PbFeIrO6 (P-3) by ML-DFT (r2SCAN) => spin-orbit-corrected cohesive energy E_coh 4.42 eV atom⁻¹
triclinic C17H17N3O4 (P1) by ML-r2SCAN+rVV10 => theoretical density 1.46 g/cm3
B-terminated MoB2(0001) covered by Ru(0001) by ML-r2SCAN+rVV10 (remark: this method failed a lab check) => equilibrium contact angle 65 deg
monoclinic TlHgSe(100) (P21/c) by ML-DFT (r2SCAN) => predicted band gap at the surface 0.71 eV